Machine-learning estimates, not calculations

crystal, symmetry, system, functional, remark, result
monoclinic ZrO2, P21/c, Mn on Zr's site next to Y on Zr's site, estimated HSE06, -, E_bind (positive if bound) for (Mn_{Zr}-Y_{Zr})× from Mn_{Zr}• + Y_{Zr}′ 0.38 eV
ZB GaAs, -, phosphorus replacing gallium next to antimony replacing gallium, ML-HSE06, -, E_bind (positive if bound) for neutral defects 0.45 eV
beta-Ga₂O₃, -, arsenic replacing oxygen next to zirconium replacing gallium, ML-predicted HSE06, shallow levels aren't counted, double donor level (+2/+1) above E_v 2.1 eV
SiC, "P6₃mc, No. 186", "Taᵢ migration, 4H, q = +3", ML-HSE06, -, migration barrier 2.09 eV
o-HfO₂, "Pca2₁, No. 29", lutetium replacing hafnium next to a hafnium monovacancy, ML-estimated HSE06, -, E_bind (positive if bound) for neutral defects 0.83 eV
quartz (SiO₂), "P3₂21, No. 154", calcium replacing silicon next to an oxygen monovacancy, ML-HSE06, shallow levels aren't counted, donor level (+1/0) above E_v 2.09 eV
alpha-Al2O3, R-3c, Ca on Al's site next to interstitial C, surrogate HSE06, -, E_bind (positive if bound) for (Ca_{Al}-Cᵢ)× from Ca_{Al}′ + Cᵢ• 0.84 eV
2H-MoS₂, "P6₃/mmc, No. 194", fluorine replacing sulfur next to rhenium replacing molybdenum, ML-predicted HSE06, -, E_bind (positive if bound) for Fermi energy at the valence band edge -0.64 eV
InGaZnO₄, "P2/m, No. 10", "hafnium replacing zinc next to phosphorus replacing indium, ordered alloy", ML-estimated HSE06, shallow levels aren't counted, transition level (+4/+2) below E_c 0.73 eV
GeO₂, "P4₂/mnm, No. 136", "Pᵢ migration, rutile, q = +1", ML-predicted r2SCAN, -, migration barrier 1.53 eV
C, "Fd-3m, No. 227", substitutional molybdenum atom next to a substitutional tungsten atom, estimated HSE06, -, E_bind (positive if bound) for (Mo_{C}-W_{C})•••• from Mo_{C}•• + W_{C}•• -2.36 eV
diamond cubic Si, "Fd-3m, No. 227", substitutional aluminum atom next to a substitutional magnesium atom, estimated HSE06, -, E_bind (positive if bound) for (Al_{Si}-Mg_{Si})× from Al_{Si}′ + Mg_{Si}• 1.24 eV